Machine-learning estimates, not calculations

At the ML-HSE06 level, the 1NN complex of substitutional Li on the In site with Se substituting for O in InGaZnO4 (P2/m) (an ordered alloy) shows an energy released by the reaction Li_In(-1) + Se_O(+1) → Li_In–Se_O(0) of 2.37 eV.
According to ML-estimated HSE06, a complex of a Mo_Hf substitution and a Li_i interstitial in baddeleyite-type HfO2 has an energy gain upon Mo_Hf(-1) + Li_i(+1) → Mo_Hf–Li_i(0) of 0.51 eV.
At the ML-HSE06 level, the Re_Si substitutional defect adjacent to substitutional C on the Si site in α-quartz SiO2 shows a binding energy at E_F = the valence band's top of -0.29 eV.
According to ML-predicted HSE06, a B atom occupying a Si site paired with Ga substituting for Si in diamond cubic Si (Fd-3m) has a stabilization energy of the pair in B_Si(-1) + Ga_Si(-1) → B_Si–Ga_Si(-2) of -0.45 eV.
According to ML-predicted HSE06, Hf substituting for Ga as a nearest neighbour of the Y_Ga substitutional defect in β-Ga2O3 (C2/m) has a binding energy (positive if they attract) (Hf_Ga(+1) + Y_Ga(0) → Hf_Ga–Y_Ga(+1)) of 0.07 eV.
According to ML-HSE06, a nearest-neighbor pair of a fluorine interstitial and selenium at an arsenic site in zinc-blende GaAs (F-43m) has a binding energy when E_F lies at the conduction band's bottom of 0.46 eV.
According to estimated HSE06, one Si atom in place of a host Al atom and Sr substituting for Al on neighbouring sites in corundum (Al2O3) has a neutral-state association energy of 7.2 eV.
At the ML-HSE06 level, one Sb atom in place of a host Ge atom adjacent to substitutional B on the Ge site in germanium shows a complex binding energy, B_Ge(-1) + Sb_Ge(+1) → B_Ge–Sb_Ge(0) of 0.34 eV.
At the ML-predicted HSE06 level, Ag substituting for Ti with an interstitial Fe atom as its nearest neighbour in tetragonal SrTiO3 shows a complex binding energy with E_F at mid-gap of 0.59 eV.
According to ML-HSE06, beryllium on the aluminum site beside an Ag_Al substitution in rhombohedral LaAlO3 (R-3c) has a pair binding energy (Ag_Al(0) + Be_Al(+1) → Ag_Al–Be_Al(+1)) of 0.84 eV.
At the surrogate HSE06 level, a single Mg atom replacing Si immediately neighbouring interstitial K in 4H-SiC (P63mc) shows a binding energy, neutral complex from neutral partners of 3.46 eV.
At the ML-HSE06 level, Al occupying one Si site with one Cd atom in place of a host Si atom as its nearest neighbour in β-Si3N4 shows a defect-pair binding energy for Al_Si(0) + Cd_Si(0) → Al_Si–Cd_Si(0) of 0.41 eV.